Values estimated by a neural network for materials that may not exist (not first-principles results):

- CsLi6TaO6 (space group R-3m), at 300 K: ML-r2SCAN meta-GGA median mean free path of heat-carrying phonons 37 nm
- BGaAlSb₃ (space group Imm2), T = 300 K: ML-r²SCAN+rVV10 median mean free path of heat-carrying phonons 342 nm
- CsTiON (space group Pca21), at 300 K: ML-r2SCAN meta-GGA median mean free path of heat-carrying phonons 4.2 nm
- Ba₂Sr₃La₅F₂₅ (space group C2/c), T = 300 K: ML-r2SCAN meta-GGA median mean free path of heat-carrying phonons 14.0 nm
- Sr₂GaRuO₆ (space group P2₁/c), T = 300 K: ML-r2SCAN meta-GGA median mean free path of heat-carrying phonons 9.8 nm
- AgGaSiSe₄ (space group I4̄), T = 300 K: ML-r²SCAN+rVV10 median mean free path of heat-carrying phonons 65 nm
- Ga₂(HAsO₃)₃ (space group P6₃/m), T = 300 K: ML-r2SCAN meta-GGA median mean free path of heat-carrying phonons 33.1 nm
- SrSbAsO6 (space group P312), at 300 K: ML-r2SCAN meta-GGA median mean free path of heat-carrying phonons 34.6 nm
- C₁₆H₂₀O₂ (space group P1̄), T = 300 K: ML-r2SCAN meta-GGA median mean free path of heat-carrying phonons 13.0 nm
- NaLiCuSnAsO7 (space group C2/c), at 300 K: ML-r2SCAN meta-GGA median mean free path of heat-carrying phonons 24.5 nm
- MgNi₂Ge₃O₉ (space group P1̄), T = 300 K: ML-r²SCAN+U median mean free path of heat-carrying phonons 60 nm
- N2H6MnO6P2 (space group P-1), at 300 K: ML-r²SCAN+rVV10 median mean free path of heat-carrying phonons 14.2 nm
- α-La₂WO₆, T = 300 K: ML-r2SCAN meta-GGA median mean free path of heat-carrying phonons 18.6 nm
- BaCrP₂O₇ (space group P2₁/c), T = 300 K: ML-r²SCAN+U median mean free path of heat-carrying phonons 18.9 nm
- Na₅Er₄Ti₄O₁₆F (space group I4̄), T = 300 K: ML-r2SCAN meta-GGA median mean free path of heat-carrying phonons 16.0 nm
- CaY₂SiSe₃S₃ (space group P2/m), T = 300 K: ML-r2SCAN meta-GGA median mean free path of heat-carrying phonons 20.9 nm